Estimates from a network trained on simulations

With ML-DFT (r2SCAN), we obtain for amorphous SiO2/HfO2 with an oxide layer of 75% Sn and 25% Ce (remark: a learned potential made the glass; this method failed a lab check; the HfO2 is largely crystalline) a ΔVT of -0.168 V.

Calculations on amorphous SiO2/HfO2 with a mixed-oxide dipole layer (75% B, 25% Te) with ML-DFT (r2SCAN) (remark: a learned potential made the glass; this method failed a lab check; the HfO2 is largely crystalline) yield a ΔVT of -0.567 V.

Calculations on amorphous SiO2/HfO2 with a mixed-oxide dipole layer (50% Ge, 50% Na, 10.9×10¹⁴ cations/cm²) with ML-DFT (r2SCAN) (remark: a learned potential made the glass; this method failed a lab check; the HfO2 is largely crystalline) yield a ΔVT of -0.867 V.

Calculations on amorphous SiO2/HfO2 with a mixed-oxide dipole layer (75% La, 25% Pm) with ML-DFT (r2SCAN) (remark: a learned potential made the glass; this method failed a lab check; the HfO2 is largely crystalline) yield a ΔVT of -0.626 V.

With ML-DFT (r2SCAN), we obtain for amorphous SiO2/HfO2 with a mixed-oxide dipole layer (75% Pd, 25% Ti) (remark: a learned potential made the glass; this method failed a lab check; the HfO2 is largely crystalline) a ΔVT of -0.370 V.

Calculations on amorphous SiO2/HfO2 with a mixed-oxide dipole layer (75% Ca, 25% Ta) with ML-DFT (r2SCAN) (remark: a learned potential made the glass; this method failed a lab check; the HfO2 is largely crystalline) yield a ΔVT of -0.703 V.

Calculations on amorphous SiO2/HfO2 with a mixed-oxide dipole layer (75% Eu, 25% Tl) with ML-DFT (r2SCAN) (remark: a learned potential made the glass; this method failed a lab check; the HfO2 is largely crystalline) yield a ΔVT of -0.618 V.

Calculations on amorphous SiO2/HfO2 with a mixed-oxide dipole layer (75% Zr, 25% Bi) with ML-DFT (r2SCAN) (remark: a learned potential made the glass; this method failed a lab check; the HfO2 is largely crystalline) yield a ΔVT of -0.282 V.